{"formula": "Ga₂NiS₄", "sg": "Imma, #74", "xc": "ML-DFT-r2SCAN", "effective mass of electrons [m₀]": 0.50}
{"formula": "FeGe₂O₇P", "sg": "C2, #5", "xc": "ML-r2SCAN+U", "effective mass of electrons [m₀]": 5.0}
{"formula": "Ba2SiO4", "sg": "I4/mmm", "xc": "ML-DFT-r2SCAN", "effective mass of electrons [m₀]": 0.61}
{"formula": "MgO₉Sr₂Ti₃", "sg": "P-1, #2", "xc": "ML-DFT-r2SCAN", "effective mass of electrons [m₀]": 4.4}
{"formula": "CoEuF₁₂SrTi", "sg": "C2/c, #15", "xc": "ML-r2SCAN+U", "effective mass of electrons [m₀]": 43}
{"formula": "LiPdAlF6", "sg": "P-31c", "xc": "ML-DFT-r2SCAN", "effective mass of electrons [m₀]": 40}
{"formula": "BaIn₂O₁₄P₄", "sg": "C2/c, #15", "xc": "ML-r2SCAN+U", "effective mass of electrons [m₀]": 0.53}
{"formula": "KSrHI6", "sg": "C2", "xc": "ML-DFT-r2SCAN", "effective mass of electrons [m₀]": 1.65}
{"formula": "C10H8F3LiN4O", "sg": "P-1", "xc": "ML-r2SCAN+rVV10", "effective mass of electrons [m₀]": 6.7}
{"formula": "CaPb₈Se₁₀Zn", "sg": "P2₁/m, #11", "xc": "ML-r2SCAN+rVV10", "effective mass of electrons [m₀]": 0.243}
{"formula": "C5H8Cu2N4", "sg": "Pna21", "xc": "ML-r2SCAN+rVV10", "effective mass of electrons [m₀]": 1.89}
{"formula": "K2PrBr5", "sg": "Pnma", "xc": "ML-r2SCAN+rVV10", "effective mass of electrons [m₀]": 2.65}
{"formula": "HfPtS₄", "sg": "P-3m1, #164", "case": "carriers: electrons", "xc": "ML-HSE06 with spin-orbit coupling where it matters, over all directions", "effective mass of electrons [m₀]": 0.67}
{"formula": "O₅PSb", "sg": "Pnma, #62", "xc": "ML-r2SCAN+rVV10", "effective mass of electrons [m₀]": 0.49}
{"formula": "Cl₄Cs₂F₂U", "sg": "C2/m, #12", "xc": "ML-r2SCAN+rVV10", "effective mass of electrons [m₀]": 29}
{"formula": "GeSe₂Zn", "sg": "P3m1, #156", "xc": "ML-r2SCAN+rVV10", "effective mass of electrons [m₀]": 0.29}
{"formula": "Be2Sn3O8", "sg": "C2/m", "xc": "ML-r2SCAN, without spin-orbit coupling, over all directions", "effective mass of electrons [m₀]": 0.34}
{"formula": "Bi₃Cl₁₀Te₂", "sg": "P-1, #2", "xc": "ML-r2SCAN+rVV10", "effective mass of electrons [m₀]": 8.7}
{"formula": "K2SbTe3", "sg": "P-1", "xc": "ML-r2SCAN+rVV10", "effective mass of electrons [m₀]": 0.67}
{"formula": "Li₄NiO₆W", "sg": "C2, #5", "xc": "ML-r2SCAN+U", "effective mass of electrons [m₀]": 3.8}
{"formula": "Ge₂N₄SrZn", "sg": "I-4, #82", "xc": "ML-DFT-r2SCAN", "effective mass of electrons [m₀]": 0.237}
{"formula": "Ge₂Sb₂SeSi₄", "sg": "P-3m1, #164", "xc": "ML-r2SCAN+rVV10, without spin-orbit coupling, over all directions", "effective mass of electrons [m₀]": 0.29}
{"formula": "B₂CoS₄", "sg": "C2/c, #15", "xc": "ML-r2SCAN+U", "effective mass of electrons [m₀]": 2.9}
{"formula": "Ag₂In₂S₂₁Tb₆Zr₄", "sg": "C2/m, #12", "xc": "ML-DFT-r2SCAN", "effective mass of electrons [m₀]": 0.83}